potassium metatitanate (P63cm) / ML-r2SCAN shifted to the HSE06 gap / lowest photon energy with direct absorption coefficient α_dir ≥ 10 μm⁻¹ 6.02 eV
CrGa3F12 (Pm-3m) / ML-r²SCAN / VB1–VB2 splitting 0.004 eV
SrTa2S6 (C2/m) / ML-r2SCAN+rVV10 / Debye characteristic temperature 230 K
BaMg6Ti2CrO11 (P4/mmm) / ML-r2SCAN+U / largest magnetic moment from the spin density integrated over an atomic sphere 2.91 μ_B
Ca2La6NiSn16Ir4Rh3 (Amm2) / ML-r²SCAN / ratio of absorption cross-section to particle volume for a small sphere suspended in water at wavelengths of 400 to 700 nm 15.6 μm²/μm³
Rb3Ag3As2 (R-3m) / ML-r2SCAN+rVV10 shifted to the HSE06 gap / direct optical absorption coefficient α at λ = 589 nm 2.3 per μm
silver aluminum sulfide(010) slab (Cm), from the bulk band edges / ML-HSE06 / electron affinity 3.74 eV
Ce3ZnAlTe7 (P63), at 300 K / ML-r²SCAN / median mean free path (MFP) of heat-conducting phonons 27.5 nm